# Values estimated by a neural network (not simulated directly)

Sc3ZnIn in P2_1/m, #11 by ML-r²SCAN → intraband plasma frequency 1.93 eV
Zr2IrAu in Amm2, #38 by ML-r²SCAN → intraband plasma frequency 3.55 eV
Zr3Ti3GeBe2 in Cmcm by ML-r²SCAN → intraband plasma frequency 2.31 eV
Mn4Al2CN in P-3m1, #164 by ML-r²SCAN → intraband plasma frequency 2.63 eV
Y2ZnIr3 in R-3m by ML-r²SCAN → intraband plasma frequency 3.83 eV
PbAl3 in P6_3/mmc, #194 by ML-r²SCAN → intraband plasma frequency 8.53 eV
Ca7Y5Fe2Si10 in P1 by ML-r²SCAN → intraband plasma frequency 1.07 eV
Mn2Pd6Sn in P-1, #2 by ML-r²SCAN → intraband plasma frequency 3.76 eV
Hf14V21Ge28Ir5Ru3 in I-42m, #121 by ML-r²SCAN → intraband plasma frequency 1.52 eV
LaZn2Ga2 in I4/mmm, #139 by ML-r²SCAN → intraband plasma frequency 5.15 eV
ScRuAl4 in Pmma, #51 by ML-r²SCAN → intraband plasma frequency 3.42 eV
Ca2Ir2In in C2/c by ML-r²SCAN → intraband plasma frequency 2.60 eV
ZrCoSn2 in Immm, #71 by ML-r²SCAN → intraband plasma frequency 2.51 eV
Ba2Ir2In3 in C2/m, #12 by ML-r²SCAN → intraband plasma frequency 3.05 eV
Pd2GaSi in Pmmn, #59 by ML-r²SCAN → intraband plasma frequency 6.21 eV
Zr3Au2Zn in P4_332, #212 by ML-r²SCAN → intraband plasma frequency 2.14 eV
Ca4Ti2Zn16PtAu7 in P-1, #2 by ML-r²SCAN → intraband plasma frequency 2.93 eV
Ti6Ge2C in P-3m1, #164 by ML-r²SCAN → intraband plasma frequency 2.27 eV
Dy3Au4Ge4 in Immm by ML-r²SCAN → intraband plasma frequency 3.01 eV
Sr4Ga3CoNi7Sn in P6_3/mmc, #194 by ML-r²SCAN → intraband plasma frequency 2.77 eV
Ca2Pr3Zn8Rh4 in Cmm2, #35 by ML-r²SCAN → intraband plasma frequency 3.02 eV
Ti6IrSn in Pm-3, #200 by ML-r²SCAN → intraband plasma frequency 2.43 eV
TaMnFeGe3 in R-3m by ML-r²SCAN → intraband plasma frequency 2.65 eV
Ti2TlCu10Pd42S19 in Fmmm, #69 by ML-r²SCAN → intraband plasma frequency 1.88 eV
YTiAs2 in R-3m, #166 by ML-r2SCAN+rVV10 → intraband plasma frequency 3.47 eV
LaScIn6 in P4/mmm, #123 by ML-r²SCAN → intraband plasma frequency 5.47 eV
Y2Rh2In3 in C2/m, #12 by ML-r²SCAN → intraband plasma frequency 3.87 eV
Nb6PtSb in Pm-3, #200 by ML-r²SCAN → intraband plasma frequency 2.77 eV
Na3PaZr2Se6 in Ibam, #72 by ML-r²SCAN → intraband plasma frequency 1.65 eV
KTa2Te4 in C2/m by ML-r²SCAN → intraband plasma frequency 1.83 eV
Th5RuSb3 in Immm, #71 by ML-r2SCAN+rVV10 → intraband plasma frequency 2.62 eV
La2CoCuC in P4/mmm by ML-r²SCAN → intraband plasma frequency 2.99 eV